Surrogate-model predictions

crystal, space group, case, method, remark, result
4H-silicon carbide, No. 186, F–Bi defect pair (FC–BiC), estimated HSE, -, "pairing energy (neutral pair from neutral constituents, positive if bound) 2.4 eV"
zinc-blende ZnS, No. 216, "Ga interstitial migration, +3 charge state", estimated r²SCAN, -, migration barrier 1.34 eV
In2O3, Ia-3, "Ta migration by the interstitial mechanism, bixbyite, charge +1", estimated r²SCAN, -, migration barrier 1.82 eV
monoclinic gallium oxide, -, Si–Ca defect pair (SiO–CaGa), ML-estimated HSE, -, "pairing energy ((Ca_Ga-Si_O)^{+3} from Ca_Ga^{-1} + Si_O^{+4}, positive if bound) 1.83 eV"
monoclinic zirconia, -, F–Cu defect pair (F_i–Cu_i), surrogate HSE, -, "pairing energy (neutral pair from neutral constituents, positive if bound) 4.02 eV"
zinc-blende AlAs, F-43m, W on Al's site next to W on Al's site, ML-estimated HSE, shallow levels aren't counted, transition level ε(+2/+1) measured down from the CBM 1.06 eV
alpha-quartz SiO2, P3221, interstitial Be next to interstitial Be, ML-estimated HSE, shallow levels aren't counted, transition level ε(+4/+2) measured from the VBM 3.01 eV
monoclinic HfO2, P21/c, Cd on Hf's site next to Ti on Hf's site, ML-HSE, -, "pairing energy ((Cd_Hf-Ti_Hf)^{+1} from Cd_Hf^{+1} + Ti_Hf^{0}, positive if bound) 0.31 eV"
tetragonal strontium titanate, No. 140, "Se interstitial migration, +2 charge state", surrogate r²SCAN, -, migration barrier 1.16 eV
beta-silicon nitride, No. 176, Ga–Fe defect pair (GaSi–FeSi), estimated HSE, -, "pairing energy ((Fe_Si-Ga_Si)^{-2} from Fe_Si^{-1} + Ga_Si^{-1}, positive if bound) -0.59 eV"
hexagonal lanthanum oxide, No. 164, vacancy–Re defect pair (VO–ReLa), estimated HSE, -, "pairing energy ((Re_La-Vac_O)^{+6} from Re_La^{+4} + Vac_O^{+2}, positive if bound) -0.47 eV"
rock-salt zirconium nitride, No. 225, B interstitial migration, surrogate r²SCAN, -, migration barrier 1.61 eV